Approximate values from a learned model.

Calculations on the (114) surface of NiGa2Se4 (C2) (from the bulk band edges) with ML-r2SCAN+rVV10 yield an IP of 5.63 eV.
With ML-HSE, we obtain for sodium lithium thorium phosphide (NaLiThP2) (No. 8) a predicted Eg of 1.62 eV.